Surrogate-model predictions

Compound & Method & Remark & Result \\
\hline
orthorhombic Ni$_{2}$Ge(001) on a hexagonal MoN(11$\bar{2}$0) substrate & ML-predicted r²SCAN+rVV10 & - & interface separation energy 3.7 J m-2 \\
fluorite-type PtIn$_{2}$(110) on a cubic ErSb(100) substrate & ML-predicted r²SCAN+rVV10 & - & interface separation energy 1.3 J m-2 \\
cubic LaH$_{2}$(110) on a cubic SrHg(100) substrate & ML-predicted r²SCAN+rVV10 & - & interface separation energy 1.1 J m-2 \\
rhombohedral Ga$_{2}$O$_{3}$(0001) on a tetragonal Pb$_{2}$ZrTiO$_{6}$(110) [perovskite (100)] substrate & ML-predicted r²SCAN+rVV10 & - & interface separation energy 1.9 J m-2 \\
P6/mmm YSi2(11-20) on C2/m BiSe2(10-1) & ML-predicted r²SCAN+rVV10 & this method failed a lab check: work of separation & interface separation energy 1.1 J m-2 \\
hexagonal Ti(0001) on a cubic HfRu(110) substrate & ML-predicted r²SCAN+rVV10 & - & interface separation energy 4.8 J m-2 \\
I4/mcm Co2B(211) on P4/nmm BiOF(001) & ML-predicted r²SCAN+rVV10 & this method failed a lab check: work of separation & interface separation energy 0.9 J m-2 \\
P-3m1 Mg3Sb2(0001) on I222 Ag2BaSnS4(100) & ML-predicted r²SCAN+rVV10 & - & interface separation energy 0.5 J m-2 \\
I41/amd ThSiO4(100) on F-43m GaAs(110) & ML-predicted r²SCAN+rVV10 & - & interface separation energy 0.5 J m-2 \\
cubic Mo$_{3}$Ge(100) on a tetragonal YSi$_{2}$(001) substrate & ML-predicted r²SCAN+rVV10 & - & interface separation energy 3.5 J m-2 \\
Ag(001) deposited on rock salt-type NbN(110) & ML-predicted r²SCAN+rVV10 & this method has passed no lab check, and failed one on pairs that react & work of interfacial separation per unit area 2.2 J m-2 \\
orthorhombic Nb$_{2}$C(100) on a trigonal Pr$_{2}$O$_{2}$S(0001) substrate & ML-predicted r²SCAN+rVV10 & this method failed a lab check: work of separation & interface separation energy 1.7 J m-2 \\
orthorhombic CoGe$_{2}$(110) on a hexagonal NbN(10$\bar{1}$2) substrate & ML-predicted r²SCAN+rVV10 & - & interface separation energy 4.1 J m-2 \\
Zr(0001) deposited on orthorhombic perovskite-type YAlO$_{3}$(010) & ML-predicted r²SCAN+rVV10 & this method failed a lab check: a work of adhesion's change between two substrates & work of interfacial separation per unit area 3.1 J m-2 \\
hexagonal Pt$_{2}$Ge(10$\bar{1}$0) on a body-centered tetragonal In(101) substrate & ML-predicted r²SCAN+rVV10 & - & interface separation energy 2.3 J m-2 \\
Pm-3m Sr3SnO(100) on P63/mmc Ti2AlN(0001) & ML-predicted r²SCAN+rVV10 & - & interface separation energy 2.1 J m-2 \\
tetragonal InBi(001) on a 413 MAX phase AlTi$_{4}$N$_{3}$(0001) substrate & ML-predicted r²SCAN+rVV10 & - & interface separation energy 2.7 J m-2 \\
monoclinic YTaO$_{4}$(001) on a fergusonite GdNbO$_{4}$(010) substrate & ML-predicted r²SCAN+rVV10 & - & interface separation energy 2 J m-2 \\
Im-3m Li(100) on Pm-3m LuMg(111) & ML-predicted r²SCAN+rVV10 & - & interface separation energy 1.5 J m-2 \\
cubic FeNi$_{3}$(110) on a monoclinic Nb$_{2}$Se(001) substrate & ML-predicted r²SCAN+rVV10 & - & interface separation energy 2.9 J m-2 \\
CuPd(110) deposited on antifluorite-type Li$_{2}$O(111) & ML-predicted r²SCAN+rVV10 & this method failed a lab check: a work of adhesion's change between two substrates & work of interfacial separation per unit area 0.9 J m-2 \\
cubic KMgF$_{3}$(110) on an orthorhombic LaGaO$_{3}$(001) substrate & ML-predicted r²SCAN+rVV10 & - & interface separation energy 2.1 J m-2 \\
P21/c Ba3As14(010) on Fm-3m K2PtCl6(110) & ML-predicted r²SCAN+rVV10 & - & interface separation energy 0.5 J m-2 \\
I41/amd Sn(110) on P-6m2 WC(10-10) & ML-predicted r²SCAN+rVV10 & - & interface separation energy 2.2 J m-2 \\
Pb(111) deposited on rock salt-type KBr(001) & ML-predicted r²SCAN+rVV10 & this method failed a lab check: a work of adhesion's change between two substrates & work of interfacial separation per unit area 0.3 J m-2 \\
P4132 Nb3Al2C(110) on F-43m GaAs(110) & ML-predicted r²SCAN+rVV10 & this method failed a lab check: work of separation & interface separation energy 2 J m-2 \\
F-43m NiMnSb(110) on Pnma Li3PO4(101) & ML-predicted r²SCAN+rVV10 & this method failed a lab check: work of separation & interface separation energy 0.8 J m-2 \\
cubic SrMg(110) on an orthorhombic SrHfO$_{3}$(010) substrate & ML-predicted r²SCAN+rVV10 & this method failed a lab check: work of separation & interface separation energy 0.9 J m-2 \\
P63/mcm Y5Ge3(0001) on P-31c Ti6O(0001) & ML-predicted r²SCAN+rVV10 & - & interface separation energy 2.9 J m-2 \\
cubic ScAl$_{3}$(100) on a fcc Al(111) substrate & ML-predicted r²SCAN+rVV10 & - & interface separation energy 2 J m-2 \\
Ag(111) deposited on Ta-ended 211 MAX-type Ta$_{2}$AlC(0001) & ML-predicted r²SCAN+rVV10 & this method has passed no lab check, and failed one on pairs that react & work of interfacial separation per unit area 3.1 J m-2 \\
cubic C(111) on an orthorhombic SrZnO$_{2}$(100) substrate & ML-predicted r²SCAN+rVV10 & - & interface separation energy 1.5 J m-2 \\